Machine-learning estimates:

When Mg3(BiO3)(CO3)(OH) (space group C2, monoclinic) is calculated with ML-DFT-HSE06, the volume is 11.4 Å³ per atom. We ran ML-r²SCAN+U on Rb4FeRuO6 (space group P2/c, monoclinic) and found that its volume is 17.5 Å³ per atom. We ran ML-r²SCAN+rVV10 on Cs2HgSn3S8 (space group P212121, orthorhombic) and found that its magnetic moment is 0.000 μB per atom. We ran ML-DFT-r2SCAN on TaCoIrZn (space group I-4m2, tetragonal) and found that its sunlight absorbed by an opaque piece is 46.4 %. We ran ML-r²SCAN+rVV10 on Se12H12NiO6 (space group C2221, orthorhombic) and found that its hydrostatic bulk modulus is 19 GPa. When calcium diantimonide (space group P21/m, monoclinic) is calculated with ML-r²SCAN+rVV10, the resistivity times mean free path along best axis is 48.1 ×10⁻¹⁶ Ω m². We ran ML-DFT-r2SCAN on LaCuAu3 (space group Cmcm, orthorhombic) and found that its interband ε2 (0.75 eV) is 52. When Cs2NaF5 (space group P4/mmm, tetragonal) is calculated with ML-r²SCAN+U shifted to the HSE06 gap, the efficiency of an ideal solar cell 0.5 μm thick by direct absorption is 1.3 %.